| compound | method | remark | electron barrier height [eV] |
|---|---|---|---|
| Zr₂Ni(211)/Rb₂PtO₂(001) (Immm) Schottky contact | ML-r2SCAN+rVV10 with HSE06 band edges | this method failed a lab check | 2.26 |
| W₂C(111)/CaP₂O₆(101̄1) (P3̄1m) Schottky contact | ML-r2SCAN+rVV10 with HSE06 band edges | this method failed a lab check | 2.69 |
| Mn₅Ge₃(0001)/SrCaSn(001) Schottky contact | ML-r2SCAN+rVV10 with HSE06 band edges | this method failed a lab check | 0.51 |
| δ-NbN(100)/YOF(0001) Schottky contact | ML-r2SCAN+rVV10 with HSE06 band edges | this method failed a lab check | 1.61 |
| Ni₃Se₂(101̄1)/rhombohedral Al₂O₃(0001) Schottky contact | ML-r2SCAN+rVV10 with HSE06 band edges | this method failed a lab check | 5.26 |
| Lu(101̄0)/CaSe(100) Schottky contact, lattice match 2 | ML-r2SCAN+rVV10 with HSE06 band edges | this method failed a lab check | 0.24 |
| YMg(100)/Ag₂O₃(010) Schottky contact | ML-r2SCAN+rVV10 with HSE06 band edges | this method failed a lab check | 0.27 |
| R-3 Mo3Te4(01-12) on P3221 SiO2(10-10) | ML-r2SCAN+rVV10 with HSE06 band edges | this method failed a lab check | 3.65 |